Estimates, from a fitted model

Columns: ML-estimated Poisson's ratio; ML-estimated shear modulus [GPa]
CaIr0.76Rh0.24O3 | 0.33 61
Cl11 Pb4 Rb3 | 0.30 8.9
Al2 Ce1 Ho2 | 0.25 32.6
Ag0.1Cu0.9 | 0.34 47.0
O2 Pt1 Zn1 | 0.34 64
K7Pt2F15 | 0.30 14.4
YHo2NbO7 | 0.27 81
Ni1 Os1 Ru1 | 0.28 156
Ca0.1Ba1.9I2O | 0.31 10.7
Li2CeAs2SbBe2 | 0.21 39.1
H5 Nb1 (C2/m) | 0.28 24.3
Sb9 Se2 | 0.27 19.8
As2 Fe1 Mn1 | 0.21 52
Zr0.12Al0.68Co6.32W0.88 | 0.30 97
As1 Ho3 N4 O1 | 0.28 82
NbAlV | 0.27 80
O4 Y3 | 0.30 65
Co5 O12 Y3 | 0.28 90
Ag1 Fe1 Pd2 (I-42d) | 0.35 48.0
Re0.96W0.04C1.007 | 0.25 235
Cd0.97Mn0.03GeAs2 | 0.30 28.8
Ga2 Nd2 O7 Sr1 | 0.27 82
Sr3As2 (tristrontium diarsenide) | 0.26 20.4
Zr3AlPtGe | 0.27 78
Si0.8Fe6.32W0.792V0.088 (Pm-3m) | 0.29 87
Mn0.08Mg0.92Pt (P4/mmm) | 0.30 60
SrH4SeO6 | 0.32 15.4
Cd3As1.4625P0.03Bi0.4975S0.01 | 0.34 17.9
Cu2 Ge2 Li8 O12 Ru1 | 0.29 43.5
SrPr2Al2O7 | 0.23 106
Na6Li2N11 | 0.28 17.2
Cd0.95Hg0.05S | 0.37 17.5